ML estimates for possibly hypothetical materials.

[ML-r2SCAN on a learned potential's paths] Cd3FeO5SSc (P1), vacancy-mediated O self-diffusion, ion charge: -2, path: the easiest: activation energy for migration = 0.99 eV
[ML-r²SCAN] amorphous SiO2/HfO2 with an oxide layer of 75% Ho and 25% Dy (remark: a learned potential made the glass; this method failed a lab check; the HfO2 is largely crystalline): ΔV_th = -0.352 V
[ML-r2SCAN+D3] amorphous As71Sb16S13 (remark: a learned potential made the glass): ΔE_f = 0.06 eV atom⁻¹
[ML-GGA-PBEsol] Sc2HfS4 (Cmmm), (201) surface: workfunction = 3.69 eV
[ML-HSE] CrKNaO4 (P31c): estimated band-gap energy = 4.53 eV
[ML-r2SCAN, quasi-harmonic to first order] Zn3Mo3Al2 (Ia-3d): direction-averaged linear expansion coefficient α_L(300 K) computed with the r2SCAN functional = 9.2 10⁻⁶/K
[ML-r²SCAN] AlMo6V5 (P-43m): estimated band-gap energy = 0.00 eV
[ML-r2SCAN+rVV10] amorphous Sb45Ag33Se22 (remark: a learned potential made the glass): tensile modulus = 37.2 GPa
[ML-r²SCAN] Pd2B contact on Ga2AsSb(001): interface energy per unit area = 0.28 J/m²
[ML-r2SCAN+rVV10] BaS3Se (Pnma): hole effective mass = 1.22 m_e
[ML-HSE] LaNiO4 (P-1): estimated band-gap energy = 2.47 eV
[ML-HSE] AsBa2F7 (P1): estimated band-gap energy = 6.70 eV
[ML-HSE] BaEuSn (Pnma): estimated band-gap energy = 0.28 eV
[ML-r²SCAN] Al in W at 500 K: Gibbs free energy of grain boundary segregation = -0.57 eV
[ML-r²SCAN] BiMg3Zn(101) surface (P21/m): workfunction = 3.69 eV
[ML-HSE] amorphous Al68La25Se7 oxide (remark: a learned potential made the glass): estimated E_gap (incl. tail states) = 5.18 eV